Learned estimates of DFT results for real and hypothetical materials (not first-principles results)

Compound, Method, Remark, Hole barrier from the first layer into the second [eV]
"In₀.₈₁₂₅Ga₀.₁₈₇₅As₀.₈₇₅Sb₀.₁₂₅/In₀.₂₅Al₀.₇₅As₀.₂₅Sb₀.₇₅ heterostructure, coherently strained to (001)-oriented In₀.₇₅Al₀.₂₅As", ML-HSE06 with spin–orbit coupling, this method failed a lab check, -0.15
"InGaAs (In fraction 0.125)/AlGaAs (Al fraction 0.125) heterostructure, coherently strained to (001)-oriented GaP", ML-HSE06 with spin–orbit coupling, this method failed a lab check, 0.15
"InAs/Cd₀.₆₂₅Mg₀.₃₇₅S₀.₆₈₇₅Se₀.₁₂₅Te₀.₁₈₇₅ heterostructure, coherently strained to (001)-oriented GaSb", ML-HSE06 with spin–orbit coupling, this method failed a lab check, 0.88
"SiGe (Ge fraction 0.5)/In₀.₅Ga₀.₅P₀.₇₅Sb₀.₂₅ heterostructure, coherently strained to (110)-oriented InP", ML-HSE06 with spin–orbit coupling, this method failed a lab check, 0.29
InAs0.8125Sb0.1875/Al0.875Ga0.125Sb on InP(110), ML-HSE06 with spin–orbit coupling, this method failed a lab check, -0.09
Zn0.375Cd0.625Se/In0.75Ga0.25As on InAs(110), ML-HSE06 with spin–orbit coupling, this method failed a lab check, -0.82
"InAlP (In fraction 0.9375)/In₀.₃₁₂₅Al₀.₅₆₂₅Ga₀.₁₂₅As₀.₄₃₇₅Sb₀.₅₆₂₅ heterostructure, coherently strained to (110)-oriented InP", ML-HSE06 with spin–orbit coupling, this method failed a lab check, -0.85
Al0.625Ga0.375As0.8125P0.1875/Al0.125Ga0.875As on GaAs(001), ML-HSE06 with spin–orbit coupling, this method failed a lab check, -0.36